ML-r²SCAN on a learned potential's paths predicts that S vacancy diffusion in SrRuS3 in Pnma, #62 (path: the easiest) has a diffusion energy barrier of 0.91 eV.
ML-r²SCAN on a learned potential's paths gives Si diffusing interstitially in Na2MgSc4Si8O24 in C2/m, #12 (ion charge: 2, path: the easiest) a diffusion energy barrier of 1.74 eV.
ML-HSE06 on a learned potential's paths gives O diffusing interstitially in Mg3In2Bi4O12 in P4/ncc, #130 (ion charge: -2, path: the easiest) a diffusion energy barrier of 1.08 eV.
ML-r²SCAN on a learned potential's paths predicts that Al migration by the interstitial mechanism in Al3Pd2 in P4/mbm (path: the easiest) has a diffusion energy barrier of 0.51 eV.
ML-HSE06 on a learned potential's paths predicts that Mg diffusing interstitially in chalcopyrite MgGeP2 (ion charge: 2, path: the easiest) has a diffusion energy barrier of 0.45 eV.
ML-HSE06 on a learned potential's paths predicts that Mg vacancy diffusion in MgSiO3 in R-3, #148 (ion charge: 2, path: the easiest) has a diffusion energy barrier of 1.17 eV.
ML-HSE06 on a learned potential's paths gives Ba diffusing interstitially in Ba8SeO7 in R-3m, #166 (ion charge: 2, path: the easiest) a diffusion energy barrier of 0.55 eV.
ML-r²SCAN+rVV10 on a learned potential's paths predicts that Te vacancy diffusion in TaTe2 in C2/m, #12 (path: the easiest) has a diffusion energy barrier of 1.21 eV.